compound & space group & functional & elastic shear modulus [GPa] \\
\hline
EuNb8O14 & Pbam & ML-r2SCAN & 99 \\
SrCoF5 & P4/mmm & ML-r2SCAN & 30 \\